Within ML-r2SCAN+rVV10, SrZrSi3Hg18Se28 (space group C2/c) is found to have a m_h* of 2.14 m0.
Within ML-r2SCAN, Ce16Cu2Zr3O40 (space group I4/m) is found to have a shear modulus of 75 GPa.
Br on S's site in SrY2S4 (space group Cmcm) was studied in ML-r2SCAN+rVV10 with HSE06 band edges (remark: further charges may be stable), where its (+1/0) level relative to the valence band maximum equals 2.20 eV.
Within ML-r2SCAN, CdCr2O4 (space group Fd-3m) (temp. 300 K) is found to have an isotopically pure lattice thermal conductivity of 23.2 W/mK.
C15H14I2OSe (space group P-1) was studied in ML-r2SCAN+rVV10, where its average electron effective mass equals 4.2 m0.
Within ML-r2SCAN, crystalline Zr3MoC4 on amorphous HfSiO4 (remark: a learned potential made the glass; this method failed a lab check) is found to have an effective work function of the metal on the dielectric of 4.35 eV.
silver subfluoride (10-10) on a barium stannate (100) substrate was studied in ML-r2SCAN+rVV10 with HSE06 band edges (remark: this method failed a lab check), where its E_c − E_F at the interface equals 0.35 eV.
Within ML-r2SCAN, a crystalline HfW electrode on amorphous alumina (remark: a learned potential made the glass; this method failed a lab check) is found to have an effective work function of the metal on the dielectric of 3.83 eV.
The (11-20) surface of LiNiMnRuO6 (space group R3) (from the bulk band edges) was studied in ML-HSE06, where its E_vac − E_VBM equals 7.30 eV.
Within ML-r2SCAN, a (010)-oriented KLiCdSnTe4 surface (space group P21/m) is found to have an E_surf of 0.19 J/m^2.
Zn on Cu's site in Cu3In2GaSe6 (space group C2) was studied in ML-r2SCAN with HSE06 band edges (remark: further charges may be stable), where its (+1/0) level relative to the valence band maximum equals 0.93 eV.
Ag12GaBi3 (space group P-3m1) was studied in ML-r2SCAN, where its estimated bandgap equals 0.00 eV.
Within ML-r2SCAN with HSE06 band edges, the point defect V_{Co} in C15H12CoN6O3 (space group P-1) (under the most favorable growth conditions for the defect) (remark: further charges may be stable) is found to have an E_form (E_F at midgap) of 1.76 eV.
Within ML-r2SCAN with HSE06 band edges, ErAu2 in contact with β-Ga2O3(001) (remark: this method failed a lab check; 4f levels left out) is found to have an E_c − E_F at the interface of -0.09 eV.
C4H3AuI2N2 (space group P21/c) was studied in ML-r2SCAN+rVV10, where its average electron effective mass equals 2.05 m0.
a (101)-oriented Mg3HfVN5 surface (space group P21) was studied in ML-r2SCAN, where its E_vac − E_VBM equals 4.28 eV.